A fitted model's guesses for materials that may not exist.

Compound; Space group; System; Functional; ΔE_f [eV]
MnN₃Zr₂; Immm; V_N[0], N-rich; ML-DFT-r2SCAN; 2.10